{"formula": "amorphous Ta70Zr16Si14 oxide", "xc": "ML-r2SCAN with HSE06's shift", "remark": "a learned potential made the glass; this method failed a lab check", "predicted Tauc gap [eV]": 4.8}
{"formula": "melt-quenched amorphous barium silicon scandium oxynitride (Ba₀.₄₄Si₀.₄₂Sc₀.₁₄O₀.₅₉₆N₀.₅₉₆)", "xc": "ML-r2SCAN with HSE06's shift", "remark": "a learned potential made the glass; this method failed a lab check", "predicted Tauc gap [eV]": 3.4}
{"formula": "melt-quenched amorphous Si₀.₅₄La₀.₂₆Ti₀.₁₁Al₀.₀₉O₁.₈₂", "xc": "ML-r2SCAN with HSE06's shift", "remark": "a learned potential made the glass; this method failed a lab check", "predicted Tauc gap [eV]": 4.7}
{"formula": "amorphous Bi52Al48 oxide", "xc": "ML-r2SCAN with HSE06's shift", "remark": "a learned potential made the glass; this method failed a lab check", "predicted Tauc gap [eV]": 3.5}
{"formula": "melt-quenched amorphous Sr₀.₈₃Ta₀.₁₇O₁.₂₆", "xc": "ML-r2SCAN with HSE06's shift", "remark": "a learned potential made the glass; this method failed a lab check", "predicted Tauc gap [eV]": 4.4}
{"formula": "melt-quenched amorphous silicon yttrium aluminum oxynitride (Si₀.₅₁Y₀.₃Al₀.₁₉O₀.₅₅₆N₀.₈)", "xc": "ML-r2SCAN with HSE06's shift", "remark": "a learned potential made the glass; this method failed a lab check", "predicted Tauc gap [eV]": 4.3}
{"formula": "melt-quenched amorphous Se₀.₄₆As₀.₃₅Te₀.₁Sb₀.₀₉", "xc": "ML-r2SCAN with HSE06's shift", "remark": "a learned potential made the glass; this method failed a lab check", "predicted Tauc gap [eV]": 1.2}
{"formula": "melt-quenched amorphous As₀.₄₇Se₀.₄₂Ge₀.₁₁", "xc": "ML-r2SCAN with HSE06's shift", "remark": "a learned potential made the glass; this method failed a lab check", "predicted Tauc gap [eV]": 1.3}